Estimated by a model fitted to DFT

Calculations on the Ca(111)/ZnO(101̄0) (wurtzite type) interface with ML-predicted r²SCAN+rVV10 (remark: this method failed a lab check: a work of adhesion's change between two substrates) yield a work of separation of 1.77 J/m².